Surrogate-model predictions

formula	space group	system	functional	remark	result
diamond (C)	-	vacancy–Na complex (Vac(C)–Na(i))	ML-estimated HSE06	shallow levels aren't counted	(+1/0) donor level above the valence band 0.82 eV
monoclinic HfO2	P2_1/c	K–La complex (K(Hf)–La(Hf))	ML-predicted HSE06	shallow levels aren't counted	acceptor ionization energy (0/-1) 1.14 eV
GaN	-	Na–Sc complex (Na(Ga)–Sc(Ga))	estimated HSE06	shallow levels aren't counted	(-1/-2) double acceptor level above the valence band 1.12 eV
α-Al2O3	R-3c	W on Al's site next to interstitial Li	ML-HSE06	shallow levels aren't counted	(+1/0) donor level above the valence band 5.83 eV